| Compound | Symmetry | Functional | 650 nm reflectance [%] |
|---|---|---|---|
| WTa4C5 | No. 87 | ML-r2SCAN | 67.8 |
| NiBa2Ge2 | No. 12 | ML-r2SCAN | 42.6 |
| NiZn16MnMg4 | No. 143 | ML-r2SCAN | 73.2 |
| BiPd5Sc6 | No. 71 | ML-r2SCAN | 48.0 |
| Au2BaB2 | No. 139 | ML-r2SCAN | 45.4 |
| CaInRh2 | Fm-3m | ML-r2SCAN | 58.2 |
| CaMg2Ir | P4/mmm | ML-r2SCAN | 56.3 |
| Th4Ca2P5 | No. 166 | ML-r2SCAN | 21.8 |
| Mg2Cu3SnSb2Pd10 | No. 115 | ML-r2SCAN | 59.1 |
| V5Ni5Ge2Pd4Rh | No. 115 | ML-r2SCAN | 60.5 |
| Cu4Zn4Ca3Ba3Si4 | No. 65 | ML-r2SCAN | 52.1 |
| Nb4P3N | No. 160 | ML-r2SCAN | 54.9 |
| BaSc2In2O | P4/mmm | ML-r²SCAN+rVV10 | 48.0 |
| Co2Fe2Ge | No. 166 | ML-r2SCAN | 54.9 |
| Ga2ZnCoCa | No. 123 | ML-r2SCAN | 47.9 |
| Zn2Rh7Y3 | No. 166 | ML-r2SCAN | 65.6 |